# ML estimates

* monoclinic Na8AsN7O24 (C2/c, No. 15), (20-1) slab, from the bulk band edges: ML-DFT-r2SCAN IP 6.87 eV